CaNaAsO4 (P-1) | ML-r²SCAN shifted to the HSE06 gap | long-wavelength index of refraction 1.66
triclinic Sr2Na7KP4 (P-1), C_P center | ML-hybrid DFT (HSE06) (remark: further charges may be stable) | E_CBM - E(0/−1) 0.18 eV
Li (110) in contact with brookite-type TiO2 (110) | ML-r²SCAN+rVV10 (remark: this method failed a lab check) | Young's contact angle 1 °
CaLi5Sb2 (Immm) | ML-DFT (r2SCAN) | absorption cross section per particle volume (C_abs/V) for a small sphere immersed in water, 400 to 700 nm 7.61 μm²/μm³
orthorhombic Al10Ni2Sn (Cmcm) | ML-DFT (r2SCAN) | average interband contribution to Im(ε) in the 800–2500 nm range 88.0
BaLi2SiTe2Se2 (Fmm2) | ML-DFT (r2SCAN) | r2SCAN-calculated gap in the absence of spin-orbit effects 1.64 eV
orthorhombic NiGe2Pt5 (Fmmm) | ML-DFT (r2SCAN) | average volume per atom 14.7 Å³ per atom
Nd6Mn2AlGaS14 (P21) | ML-DFT (r2SCAN) | vibrational free energy F_vib at T = 200 K 15.1 meV/atom
monoclinic Cd3Na2O6 (C2) | ML-r²SCAN+rVV10 | net spin moment 0.000 μB/atom
monoclinic BP3 (Pm) | ML-r²SCAN+rVV10 | band gap pressure coefficient -30 meV/GPa
orthorhombic MoSn6Ra3Se6O9 (P2_12_12_1) | ML-r²SCAN+rVV10 | mass density 6.10 g cm⁻³
rhombohedral MoZnF6 (R-3) | ML-hybrid DFT (HSE06) | estimated minimum direct band gap 2.33 eV